Machine-learning estimates, not calculations

| Crystal | Symmetry | System | Functional | Remark | Result |
|---|---|---|---|---|---|
| alpha-Al₂O₃ | - | complex formed by a hafnium-for-aluminum substitution and a sodium-for-aluminum substitution | estimated HSE06 | shallow levels aren't counted | ε(2-/3-) − E_v 8.1 eV |
| monoclinic ZrO2 | P21/c | Li on Zr's site next to Na on Zr's site | ML-HSE06 | shallow levels aren't counted | ε(0/-) − E_v 0.89 eV |